Formula, Method, Remark, Valence-band edge of the film above that of the substrate [eV]
P-3m1 Pr2O2S(01-11) on 4H SiC(10-10), ML-r2SCAN+rVV10 with HSE06 band edges, 4f levels left out, -1.00
F-43m GaAs(110) on R-3m RbLaO2(0001), ML-r2SCAN+rVV10 with HSE06 band edges, -, -0.43
SrS(100) [Fm-3m] on a SiS2(100) [Ibam] substrate, ML-r2SCAN+rVV10 with HSE06 band edges, -, 1.89
GeTe(100) [Fm-3m] on a SiGe(110) [F-43m] substrate, ML-r2SCAN+rVV10 with HSE06 band edges, -, 0.29